{"formula": "a-Ga0.15Si0.28Se0.57", "xc": "ML-r2SCAN with HSE06's shift", "remark": "a learned potential made the glass; this method failed a lab check", "estimated Tauc gap [eV]": 2.02}
{"formula": "amorphous Si55K34Al11 oxide", "xc": "ML-r2SCAN with HSE06's shift", "remark": "a learned potential made the glass; this method failed a lab check", "estimated Tauc gap [eV]": 6.01}
{"formula": "a-Ge0.16Si0.19Sb0.17Te0.48", "xc": "ML-r2SCAN with HSE06's shift", "remark": "a learned potential made the glass; this method failed a lab check", "estimated Tauc gap [eV]": 0.69}
{"formula": "a-Ge0.12P0.09Te0.08Se0.71", "xc": "ML-r2SCAN with HSE06's shift", "remark": "a learned potential made the glass; this method failed a lab check", "estimated Tauc gap [eV]": 1.43}
{"formula": "amorphous zirconium lanthanum strontium yttrium oxynitride (La/(Zr+La+Sr+Y) = 0.26, Sr/(Zr+La+Sr+Y) = 0.26, Y/(Zr+La+Sr+Y) = 0.21, N/(N+O) = 0.29)", "xc": "ML-r2SCAN with HSE06's shift", "remark": "a learned potential made the glass; this method failed a lab check", "estimated Tauc gap [eV]": 3.20}
{"formula": "a-Zr0.53Ta0.26La0.21O2.025", "xc": "ML-r2SCAN with HSE06's shift", "remark": "a learned potential made the glass; this method failed a lab check", "estimated Tauc gap [eV]": 5.00}
{"formula": "a-Ta0.83Hf0.12Bi0.05O2.39", "xc": "ML-r2SCAN with HSE06's shift", "remark": "a learned potential made the glass; this method failed a lab check", "estimated Tauc gap [eV]": 4.61}
{"formula": "amorphous silicon aluminum boron zirconium oxynitride (Al/(Si+Al+B+Zr) = 0.19, B/(Si+Al+B+Zr) = 0.12, Zr/(Si+Al+B+Zr) = 0.11, N/(N+O) = 0.16)", "xc": "ML-r2SCAN with HSE06's shift", "remark": "a learned potential made the glass; this method failed a lab check", "estimated Tauc gap [eV]": 4.85}
{"formula": "a-Sr0.36La0.36Al0.28O1.32", "xc": "ML-r2SCAN with HSE06's shift", "remark": "a learned potential made the glass; this method failed a lab check", "estimated Tauc gap [eV]": 4.99}
{"formula": "a-Ta0.79Ba0.21O2.19", "xc": "ML-r2SCAN with HSE06's shift", "remark": "a learned potential made the glass; this method failed a lab check", "estimated Tauc gap [eV]": 4.79}
{"formula": "amorphous TeTaOx (Te:Ta = 52:48)", "xc": "ML-r2SCAN with HSE06's shift", "remark": "a learned potential made the glass; this method failed a lab check", "estimated Tauc gap [eV]": 3.90}
{"formula": "amorphous Si70Ti16Nb14 oxynitride with 24% N", "xc": "ML-r2SCAN with HSE06's shift", "remark": "a learned potential made the glass; this method failed a lab check", "estimated Tauc gap [eV]": 3.67}
{"formula": "a-Te0.85Ge0.15O2", "xc": "ML-r2SCAN with HSE06's shift", "remark": "a learned potential made the glass; this method failed a lab check", "estimated Tauc gap [eV]": 3.65}
{"formula": "a-Ge0.25Te0.64S0.11", "xc": "ML-r2SCAN with HSE06's shift", "remark": "a learned potential made the glass; this method failed a lab check", "estimated Tauc gap [eV]": 0.65}
{"formula": "a-Nb0.41Ga0.37Ti0.22O2.02", "xc": "ML-r2SCAN with HSE06's shift", "remark": "a learned potential made the glass; this method failed a lab check", "estimated Tauc gap [eV]": 4.27}
{"formula": "amorphous silicon gallium oxynitride (Ga/(Si+Ga) = 0.17, N/(N+O) = 0.24)", "xc": "ML-r2SCAN with HSE06's shift", "remark": "a learned potential made the glass; this method failed a lab check", "estimated Tauc gap [eV]": 5.02}
{"formula": "a-Hf0.71Sr0.24Al0.05O1.735", "xc": "ML-r2SCAN with HSE06's shift", "remark": "a learned potential made the glass; this method failed a lab check", "estimated Tauc gap [eV]": 5.55}
{"formula": "amorphous Ge60La21Ni19 oxide", "xc": "ML-r2SCAN with HSE06's shift", "remark": "a learned potential made the glass; this method failed a lab check", "estimated Tauc gap [eV]": 4.67}
{"formula": "amorphous Ga30In4Se66", "xc": "ML-r2SCAN with HSE06's shift", "remark": "a learned potential made the glass; this method failed a lab check", "estimated Tauc gap [eV]": 1.57}
{"formula": "a-Pb0.27Ge0.14Te0.17S0.42", "xc": "ML-r2SCAN with HSE06's shift", "remark": "a learned potential made the glass; this method failed a lab check", "estimated Tauc gap [eV]": 1.32}
{"formula": "amorphous silicon boron oxynitride (B/(Si+B) = 0.29, N/(N+O) = 0.63)", "xc": "ML-r2SCAN with HSE06's shift", "remark": "a learned potential made the glass; this method failed a lab check", "estimated Tauc gap [eV]": 4.78}
{"formula": "a-Ag0.16Ge0.51B0.33", "xc": "ML-r2SCAN with HSE06's shift", "remark": "a learned potential made the glass; this method failed a lab check", "estimated Tauc gap [eV]": 0.93}
{"formula": "a-Al0.46Lu0.31B0.23O1.5", "xc": "ML-r2SCAN with HSE06's shift", "remark": "a learned potential made the glass; this method failed a lab check", "estimated Tauc gap [eV]": 5.94}
{"formula": "a-As0.36Sb0.07Se0.57", "xc": "ML-r2SCAN with HSE06's shift", "remark": "a learned potential made the glass; this method failed a lab check", "estimated Tauc gap [eV]": 1.49}
{"formula": "a-Si0.68B0.22Ge0.1O1.89", "xc": "ML-r2SCAN with HSE06's shift", "remark": "a learned potential made the glass; this method failed a lab check", "estimated Tauc gap [eV]": 6.73}
{"formula": "a-Ge0.41Te0.32Se0.27", "xc": "ML-r2SCAN with HSE06's shift", "remark": "a learned potential made the glass; this method failed a lab check", "estimated Tauc gap [eV]": 0.65}
{"formula": "amorphous Ti61Zn28P11 oxide", "xc": "ML-r2SCAN with HSE06's shift", "remark": "a learned potential made the glass; this method failed a lab check", "estimated Tauc gap [eV]": 4.13}
{"formula": "a-Ti0.9Al0.1O1.95", "xc": "ML-r2SCAN with HSE06's shift", "remark": "a learned potential made the glass; this method failed a lab check", "estimated Tauc gap [eV]": 4.01}
{"formula": "a-Ti0.31Hf0.3Y0.22Sc0.17O1.805", "xc": "ML-r2SCAN with HSE06's shift", "remark": "a learned potential made the glass; this method failed a lab check", "estimated Tauc gap [eV]": 4.44}
{"formula": "amorphous zirconium lanthanum hafnium oxynitride (La/(Zr+La+Hf) = 0.37, Hf/(Zr+La+Hf) = 0.16, N/(N+O) = 0.15)", "xc": "ML-r2SCAN with HSE06's shift", "remark": "a learned potential made the glass; this method failed a lab check", "estimated Tauc gap [eV]": 3.81}
{"formula": "amorphous hafnium barium aluminum oxynitride (Ba/(Hf+Ba+Al) = 0.35, Al/(Hf+Ba+Al) = 0.05, N/(N+O) = 0.45)", "xc": "ML-r2SCAN with HSE06's shift", "remark": "a learned potential made the glass; this method failed a lab check", "estimated Tauc gap [eV]": 3.21}
{"formula": "amorphous Al49Ge34Na13Ti4 oxide", "xc": "ML-r2SCAN with HSE06's shift", "remark": "a learned potential made the glass; this method failed a lab check", "estimated Tauc gap [eV]": 4.67}